## amorphous Ge₀.₄₃Ti₀.₃₈Zr₀.₁₉Ox
ML-r2SCAN+rVV10 results
remark: a learned potential made the glass
Young's modulus: 87 GPa

## amorphous Hf₀.₄₈Se₀.₂₇Si₀.₂₅
ML-r2SCAN+rVV10 results
remark: a learned potential made the glass
Young's modulus: 100 GPa

## amorphous Ge₀.₈₄B₀.₀₉Al₀.₀₇O₁.₉₂
ML-r2SCAN+rVV10 results
remark: a learned potential made the glass
Young's modulus: 44 GPa

## amorphous Bi86Si14 oxynitride with 15% N
ML-r2SCAN+rVV10 results
remark: a learned potential made the glass
Young's modulus: 49 GPa